At the ML-DFT (r2SCAN) level, Ba and P on each other's sites in Ba4P2O9 (space group P-3c1) (charge: 0) shows a total energy change on exchanging the positions of two nearby atoms of 6.15 eV.